Machine-learning estimates, not calculations

Task: estimate the ML-estimated r2SCAN result for Si-site S with an adjacent Si vacancy [0] in SiC (4H).
Answer: migration enthalpy 5.88 eV

Task: estimate the surrogate HSE06 result for the nearest-neighbour pair of Be at an interstitial site and S at a site normally held by N in wurtzite GaN.
Answer: binding energy (attraction positive) for S_N(+1) + Be_i(+2) + 2 e⁻ → S_N–Be_i(+1) -0.38 eV

Task: estimate the ML-estimated HSE06 result for a H interstitial beside a Cr interstitial in monoclinic HfO2.
Answer: pair binding energy (Cr_i(+3) + H_i(+1) → Cr_i–H_i(+4)) -0.51 eV

Q: What does ML-estimated HSE06 give for Be on Sn's site next to In on Sn's site in rutile SnO2?
A: The binding energy (positive if they attract) (Be_Sn(-2) + In_Sn(-1) → Be_Sn–In_Sn(-3)) is -0.62 eV.

Task: estimate the ML-predicted r2SCAN result for Mn_i^+1 in Al2O3 [C2/m] (θ-phase).
Answer: migration enthalpy 0.35 eV

Q: What does ML-estimated HSE06 give for a complex of titanium substituting for gallium and an extra, interstitial lithium atom in β-Ga2O3 [C2/m]?
A: The fixed-charge binding energy (q = +1) is 0.03 eV.

Task: estimate the estimated HSE06 result for an interstitial N atom immediately neighbouring Te occupying one O site in α-quartz SiO2 [P3221] (remark: shallow levels aren't counted).
Answer: ε(+3/+2) − E_V 0.17 eV

Q: What does estimated HSE06 give for Ag in place of one Si atom paired with P in place of one Si atom in c-Si?
A: The defect-pair binding energy for Ag_Si(0) + P_Si(+1) → Ag_Si–P_Si(+1) is 0.68 eV.

Q: What does ML-estimated HSE06 give for a K atom at an interstitial site beside a Nb atom occupying a Zr site in baddeleyite (ZrO2)?
A: The energy released by the reaction Nb_Zr(+1) + K_i(+1) → Nb_Zr–K_i(+2) is -0.02 eV.

Q: What does surrogate HSE06 give for the 1NN complex of Ti occupying one La site with one Te atom in place of a host O atom in hexagonal La2O3?
A: The binding energy associated with Te_O(+4) + Ti_La(+1) → Te_O–Ti_La(+5) is 1.02 eV.

Q: What does estimated HSE06 give for a nearest-neighbor pair of a Sc atom occupying a Zn site and substitutional Ga on the Zn sublattice in B4 ZnO?
A: The binding energy of the neutral pair is -0.46 eV.

Task: estimate the estimated HSE06 result for the nearest-neighbour configuration of substitutional Ba on the Hf site and a single Sr atom replacing Hf in Hf0.5Zr0.5O2 in hafnia's polar orthorhombic form, with Hf and Zr in alternate (001) planes.
Answer: binding energy (positive if they attract) (Ba_Hf(-2) + Sr_Hf(-2) → Ba_Hf–Sr_Hf(-4)) -0.38 eV

Q: What does ML-predicted HSE06 give for the Be_Ga-Se_P pair in zinc-blende GaP?
A: The binding energy (positive if they attract) (Fermi level at mid-gap) is 0.61 eV.

Task: estimate the ML-predicted HSE06 result for the Y_Ge–V_Ge complex carrying total charge 0 in Ge (diamond-cubic).
Answer: energy barrier for diffusion (excluding formation) 2.04 eV

Q: What does estimated r2SCAN give for the +1 state of F on the S site paired with a S vacancy in ZnS (zinc-blende)?
A: The long-range migration barrier is 2.47 eV.